Estimated by a model fitted to DFT

Q: What does ML-HSE06 give for the nearest-neighbour pair of a single Be interstitial and one Cu atom in place of a host Zr atom in monoclinic ZrO2 [P21/c] (remark: shallow levels aren't counted)?
A: The transition level below conduction band (+3/+2) is 5.17 eV.

Task: estimate the ML-predicted HSE06 result for the Fe interstitial directly beside the As-on-Ge substitution in germanium.
Answer: binding energy (positive if they attract) (Fermi level at the conduction band's bottom) 0.04 eV

Task: estimate the surrogate HSE06 result for Au substituting for C next to P in place of one C atom in 4H-SiC [P63mc] (remark: shallow levels aren't counted).
Answer: energy of the 0/-1 transition above the valence band top 2.17 eV

Task: estimate the estimated HSE06 result for W on the In sublattice and Mn occupying one In site side by side in bixbyite In2O3.
Answer: binding energy in the neutral charge state 0.24 eV

Q: What does surrogate HSE06 give for the Ca_Ga-Ga_As complex in ZB GaAs?
A: The binding energy for Ca_Ga(-1) + Ga_As(0) → Ca_Ga–Ga_As(-1) is 0.37 eV.

Task: estimate the estimated HSE06 result for Mo at a Ga site paired with Se at an O site in β-Ga2O3.
Answer: defect-pair binding energy for Mo_Ga(+3) + Se_O(+2) → Mo_Ga–Se_O(+5) -1.45 eV

Task: estimate the ML-HSE06 result for a vacancy left by a missing O atom and the Be-on-Zn substitution side by side in zincite (ZnO).
Answer: binding energy (positive if they attract) (between neutral defects) -0.2 eV

Q: What does ML-estimated HSE06 give for C on O's site next to interstitial Be in MgO [Fm-3m] (remark: shallow levels aren't counted)?
A: The transition level above valence band (+2/+1) is 1.88 eV.